Estimated by a model fitted to DFT

At the ML-r2SCAN+rVV10 level, orthorhombic Cr3C2(001) on an orthorhombic Ru5Si3(010) substrate shows an interfacial work of separation of 5.17 J/m².

At the ML-r2SCAN+rVV10 level, Mg(0001) on Ga-terminated Ti2GaC(0001) (211 MAX structure) (remark: this method has passed no lab check, and failed one on pairs that react) shows an interfacial work of separation of 1.8 J/m².